ML estimates.

compound  method  unrelaxed work of separation [J/m²]
ZrTe2/monolayer h-BN contact  ML-r2SCAN+rVV10  0.25
Ti3C2Cl2/monolayer WSSe (S side down) contact  ML-r2SCAN+rVV10  0.29
Y(10-10)/monolayer MoSe2 contact  ML-r2SCAN+rVV10  2.23
monolayer h-BN on Y(10-10)  ML-r2SCAN+rVV10  0.82
VSe2/monolayer ZrNCl contact  ML-r2SCAN+rVV10  0.24
graphite/monolayer Bi2Te3 contact  ML-r2SCAN+rVV10  0.26
Sb(0001)/monolayer MoS2 contact  ML-r2SCAN+rVV10  0.26
Cu(111)/monolayer SnS2 contact  ML-r2SCAN+rVV10  1.96
PdBi2/monolayer BiOBr contact  ML-r2SCAN+rVV10  0.28
monolayer MoS2 on Cr(100)  ML-r2SCAN+rVV10  3.39
Mo(110)/monolayer PdSe2 contact  ML-r2SCAN+rVV10  4.63
monolayer WSSe (S side down) on TiN(110)  ML-r2SCAN+rVV10  1.18
VS2/monolayer α-In2Se3 (tetrahedral In down) contact  ML-r2SCAN+rVV10  0.25
monolayer MoSSe (S side down) on RhTe2  ML-r2SCAN+rVV10  0.32
Td-WTe2/monolayer ZrNCl contact  ML-r2SCAN+rVV10  0.22
Ru(11-20)/monolayer Bi2Te3 contact  ML-r2SCAN+rVV10  4.07
Td-WTe2/monolayer SnSe2 contact  ML-r2SCAN+rVV10  0.25
monolayer SnSe2 on NbN(100)  ML-r2SCAN+rVV10  2.34
TaN(100)/monolayer InSe contact  ML-r2SCAN+rVV10  2.59
monolayer Bi2Se3 on ZrN(100)  ML-r2SCAN+rVV10  1.71
W(110)/monolayer SnS2 contact  ML-r2SCAN+rVV10  7.60
Ir(111)/monolayer ZrS2 contact  ML-r2SCAN+rVV10  1.67
monolayer arsenene on Ir(111)  ML-r2SCAN+rVV10  1.99
IrO2(110)/monolayer arsenene contact  ML-r2SCAN+rVV10  2.10
monolayer Sb2Te3 on Fe(110)  ML-r2SCAN+rVV10  2.26
NiSi2(111)/monolayer WS2 contact  ML-r2SCAN+rVV10  0.35
TaC(100)/monolayer h-BN contact  ML-r2SCAN+rVV10  0.42
Cu(110)/monolayer WSe2 contact  ML-r2SCAN+rVV10  0.89
NiSi2(110)/monolayer Bi2Se3 contact  ML-r2SCAN+rVV10  0.42
ZrSiSe/monolayer PdS2 contact  ML-r2SCAN+rVV10  0.28
AuAl2(111)/monolayer MoSSe (S side down) contact  ML-r2SCAN+rVV10  0.76
Fe(110)/monolayer ZrNCl contact  ML-r2SCAN+rVV10  0.44